The following values are all machine-learning estimates of the named functional's results, rather than calculations or measurements. Some random noise has been added.

For the interface between V(110) and K-terminated cubic perovskite-type KMgF3(001) containing Mn impurities at 8.5e14 cm⁻² (remark: this method failed a lab check: a work of adhesion's change between two substrates), we find the surrogate r²SCAN+rVV10 relaxed interfacial work of separation to be 0.6 J/m².
Our surrogate r²SCAN+rVV10 estimate of the separation energy per unit area (after relaxation, impurity kept on the side that minimizes the energy) for the Ni(111)/delafossite-type PtCoO2(01-12) boundary decorated with S impurities at 4.3e14 cm⁻² (remark: this method has passed no lab check, and failed one on pairs that react) is 0.9 J/m².
With surrogate r2SCAN, the work of separation after relaxation for Ti(0001) bonded to orthorhombic perovskite-type LaScO3(010) with 6.1e14 S atoms per square centimetre in between (remark: not checked against measurements) is 1.36 J/m².
With surrogate r2SCAN, the relaxed interfacial work of separation for the Na(110)/ZrO2(210) (polar orthorhombic hafnia type) interface with O at 0.89 monolayer coverage (remark: not checked against measurements) is 0.52 J/m².
The surrogate r²SCAN+rVV10 data give the interfacial work of separation (both surfaces relaxed, impurity retained by the one that binds it more strongly) for W(110) in contact with CrB-type NbB(010) across an interface containing 6.0 atoms of Cl per square nanometre (remark: this method has passed no lab check, and failed one on pairs that react) as about 0.51 J/m².
Surrogate r²SCAN+rVV10 work of separation (relaxed separated slabs minus the joined interface, per unit area, with the impurity on its preferred side) for rock salt-type HfN(110) covered first with 4.6e14 H atoms per square centimetre and then with W(110) (remark: this method has passed no lab check, and failed one on pairs that react): 3.16 J/m².
Entry for Cr(110) on rock salt-type TaC(110) with an amount of F equivalent to 2/3 ML trapped beneath the film (remark: not checked against measurements): surrogate r2SCAN relaxed adhesion energy (work per area to split the interface, minimized over which surface keeps the impurity) = about 1.4 J/m².
If surrogate r2SCAN is used for Cu(111) deposited over B at 2.8 atoms per nm² on Ta-terminated ε-Fe2N-type Ta2N(0001) (remark: not checked against measurements), the resulting work of separation (relaxed, with the impurity staying on whichever surface gives the lower energy) is 3.95 J/m².
For Sn(100) on spinel-type ZnAl2O4(001) with 6.9e14 atoms/cm² of N where the two meet (remark: this method failed a lab check: a work of adhesion's change between two substrates), surrogate r²SCAN+rVV10 gives the relaxed work of separation (cost per unit area of detaching the film, with the impurity on the more favourable face) as 1.1 J/m².
Here the work of separation (relaxed separated slabs minus the joined interface, per unit area, with the impurity on its preferred side) for HfO2(001) (baddeleyite type) covered first with 0.93 ML of S and then with Pt(111) (remark: not checked against measurements) is given by surrogate r2SCAN as 0.3 J/m².
The table lists the surrogate r2SCAN work of adhesion (energy per area to part the interface into relaxed surfaces, leaving the impurity where the energy is lower) for the Rh(111)/rock salt-type LiF(110) stack with Mg at an areal density of 11.5 nm^-2 between the layers (remark: not checked against measurements) as 0.7 J/m².
The relaxed separation work (lower of the values for leaving the impurity on the film or on the substrate) obtained with surrogate r²SCAN+rVV10 for wurtzite-type AlN(11-20) coated with Ta(110), with C at a coverage of 0.18 ML at the boundary (remark: this method failed its lab check) is about 2.55 J/m².
With exchange and correlation described by surrogate r2SCAN, the relaxed film-substrate work of separation for Al3Sc(111) on rutile-type IrO2(110) with Cl at 0.12 monolayer coverage between them (remark: not checked against measurements) is 2.73 J/m².
Within surrogate r2SCAN, the relaxed work of separation (cost per unit area of detaching the film, with the impurity on the more favourable face) for Ta(110) bonded to wurtzite-type AlN(11-20) with B at a dose of 1.2e15 cm^-2 in between (remark: not checked against measurements) comes to 2.2 J/m².
The work of separation (relaxed separated slabs minus the joined interface, per unit area, with the impurity on its preferred side) obtained with surrogate r²SCAN+rVV10 for the Cu(111)/molybdenum disilicide-type WSi2(001) stack with C at 10.9 atoms per nm² between the layers (remark: this method has passed no lab check, and failed one on pairs that react) is 1.6 J/m².
Note that the surrogate r2SCAN relaxed separation work for the CuAu(101)/TiSi2(010) (C49 type) junction incorporating 11.2 S atoms per square nanometre (remark: not checked against measurements) is 0.6 J/m².
